{"compound": "SrAgIn2", "space_group": "Cmcm", "method": "ML-DFT-r2SCAN", "vm [km s⁻¹]": 2.17}
{"compound": "tetragonal La-Ta-Fe-Ru compound La8Ta8FeRu7", "space_group": "P4/nmm, tetragonal", "method": "ML-DFT-r2SCAN", "K/G": 2.90}